crystal	functional	remark	average bond distance [Å]
glassy ZrHfAlBaOx (Zr:Hf:Al:Ba = 39:36:13:12)	ML-r²SCAN+rVV10	a learned potential made the glass	2.201
melt-quenched amorphous Al–W–Ta–Mo (59 at.% Al, 27 at.% W, 7 at.% Ta and 7 at.% Mo)	ML-r2SCAN meta-GGA	a learned potential made the glass	2.807
amorphous Al51Si49 oxynitride with 38% N	ML-r²SCAN+rVV10	a learned potential made the glass	1.764
glassy lanthanum aluminum yttrium oxide (La0.37Al0.35Y0.28O1.5)	ML-r²SCAN+rVV10	a learned potential made the glass	2.253
melt-quenched amorphous Ti–Sr–Ba–B (51 at.% Ti, 14 at.% Sr, 10 at.% Ba and 25 at.% B)	ML-r2SCAN meta-GGA	a learned potential made the glass	3.093
glassy InGaZrOx (In:Ga:Zr = 40:36:24)	ML-r²SCAN+rVV10	a learned potential made the glass	2.067
glassy Si-Al-O-N (cation ratio Si:Al = 87:13, N/(N+O) = 0.37)	ML-r²SCAN+rVV10	a learned potential made the glass	1.692
glassy Ge-O-N (N/(N+O) = 0.13)	ML-r²SCAN+rVV10	a learned potential made the glass	1.798
glassy Ge–Si–Sb (31 at.% Ge, 42 at.% Si and 27 at.% Sb)	ML-r²SCAN+rVV10	a learned potential made the glass	2.539
glassy SiN (atomic ratio Si:N = 74:26, 2.279 g/cm3)	ML-r²SCAN+rVV10	a learned potential made the glass	2.127
glassy TeNbPbOx (Te:Nb:Pb = 73:14:13)	ML-r²SCAN+rVV10	a learned potential made the glass	2.072
melt-quenched amorphous Fe–Co–B–P (59 at.% Fe, 8 at.% Co, 21 at.% B and 12 at.% P)	ML-r2SCAN meta-GGA	a learned potential made the glass	2.437
glassy W–Te–Se (32 at.% W, 34 at.% Te and 34 at.% Se)	ML-r²SCAN+rVV10	a learned potential made the glass	2.591
melt-quenched amorphous Fe–Y–Co (41 at.% Fe, 31 at.% Y and 28 at.% Co)	ML-r2SCAN meta-GGA	a learned potential made the glass	2.876
glassy Cu–Si–H (4 at.% Cu, 81 at.% Si and 15 at.% H, 2.176 g/cm3)	ML-r²SCAN+rVV10	a learned potential made the glass	2.351
glassy Si-B-Lu-O-N (cation ratio Si:B:Lu = 58:38:4, N/(N+O) = 0.64)	ML-r²SCAN+rVV10	a learned potential made the glass	1.664
amorphous Ga88Mg12 oxynitride with 50% N	ML-r²SCAN+rVV10	a learned potential made the glass	1.971
melt-quenched amorphous Co–Nb–Mo–B (80 at.% Co, 9 at.% Nb, 7 at.% Mo and 4 at.% B)	ML-r2SCAN meta-GGA	a learned potential made the glass	2.552
glassy AlSiLiOx (Al:Si:Li = 65:23:12)	ML-r²SCAN+rVV10	a learned potential made the glass	1.783
glassy Sb–B–Te–S (43 at.% Sb, 9 at.% B, 36 at.% Te and 12 at.% S)	ML-r²SCAN+rVV10	a learned potential made the glass	2.722
amorphous Mg91W9 oxynitride with 42% N	ML-r²SCAN+rVV10	a learned potential made the glass	2.100
amorphous Sn49In25Zn17Ga9 oxide	ML-r²SCAN+rVV10	a learned potential made the glass	2.069
glassy ZnZrGaSnOx (Zn:Zr:Ga:Sn = 40:34:18:8)	ML-r²SCAN+rVV10	a learned potential made the glass	2.041
glassy LaH (atomic ratio La:H = 50:50, 1.923 g/cm3)	ML-r²SCAN+rVV10	a learned potential made the glass	2.613
glassy Zn-In-Sn-O (cation ratio Zn:In:Sn = 66:24:10)	ML-r²SCAN+rVV10	a learned potential made the glass	2.047
melt-quenched amorphous Fe–Mo–P (80 at.% Fe, 4 at.% Mo and 16 at.% P)	ML-r2SCAN meta-GGA	a learned potential made the glass	2.584
amorphous Ge82Ti13Hf5 oxide	ML-r²SCAN+rVV10	a learned potential made the glass	1.781
melt-quenched amorphous Ti–Co–Nb (70 at.% Ti, 25 at.% Co and 5 at.% Nb)	ML-r2SCAN meta-GGA	a learned potential made the glass	2.803
glassy silicon sodium aluminum oxide (Na/(Si+Na+Al) = 0.11, Al/(Si+Na+Al) = 0.11)	ML-r²SCAN+rVV10	a learned potential made the glass	1.753
melt-quenched amorphous Fe–Nb–B (57 at.% Fe, 19 at.% Nb and 24 at.% B)	ML-r2SCAN meta-GGA	a learned potential made the glass	2.531
glassy Ge–Si–Te (10 at.% Ge, 25 at.% Si and 65 at.% Te)	ML-r²SCAN+rVV10	a learned potential made the glass	2.564
glassy ZnInSnZrOx (Zn:In:Sn:Zr = 39:30:27:4)	ML-r²SCAN+rVV10	a learned potential made the glass	2.078